These calculated values have been blurred a little, so none is exact

| Formula | Space group | System | Theory | Remark | Result |
|---|---|---|---|---|---|
| monoclinic HfO2 | P21/c | Al on Hf's site next to La on Hf's site | approximate HSE06 | - | binding energy (positive if they attract) (Al_Hf(-1) + La_Hf(-1) → Al_Hf–La_Hf(-2)) 0.61 eV |
| C | Fd-3m, #227 | nearest-neighbor O_{C}–Mg_{C} pair | approximate HSE06 | - | binding energy (positive if they attract) (Mg_C(+1) + O_C(+1) → Mg_C–O_C(+2)) 4.23 eV |
| monoclinic ZrO2 | P21/c, #14 | nearest-neighbor O_{i}–Hf_{Zr} pair | approximate HSE06 | - | binding energy (positive if they attract) (Fermi level at mid-gap) 0.02 eV |
| wurtzite AlN | - | nearest-neighbor Ga_{Al}–Ga_{Al} pair | approximate HSE06 | - | binding energy (positive if they attract) (Fermi level at the valence band's top) -0.29 eV |
| 4H-SiC | P63mc | B on C's site next to interstitial C | approximate HSE06 | - | binding energy (positive if they attract) (Fermi level at the conduction band's bottom) -0.29 eV |
| beta-Ga2O3 | - | nearest-neighbor O_{i}–H_{i} pair | approximate HSE06 | - | binding energy (positive if they attract) (Fermi level at mid-gap) 0.12 eV |
| quartz (SiO2) | P3221, #154 | nearest-neighbor F_{i}–B_{Si} pair | approximate HSE06 | B_Si–F_i(0) can rearrange into a lower defect; B_Si–F_i can rearrange into a lower defect; F_i can rearrange into a lower defect | binding energy (positive if they attract) (B_Si(0) + F_i(0) → B_Si–F_i(0)) 2.19 eV |
| HfZrO4 | Pc, #7 | nearest-neighbor Sc_{Hf}–Al_{Hf} pair, atomically ordered alloy | approximate HSE06 | - | binding energy (positive if they attract) (Al_Hf(-1) + Sc_Hf(-1) → Al_Hf–Sc_Hf(-2)) 0.06 eV |
| α-Al2O3 | - | nearest-neighbor Zn_{Al}–Zn_{Al} pair | approximate HSE06 | - | binding energy (positive if they attract) (Zn_Al(0) + Zn_Al(0) → Zn_Al–Zn_Al(0)) 0.25 eV |
| diamond cubic Si | - | nearest-neighbor F_{i}–Ga_{Si} pair | approximate HSE06 | - | binding energy (positive if they attract) (Ga_Si(-1) + F_i(+1) → Ga_Si–F_i(0)) 0.81 eV |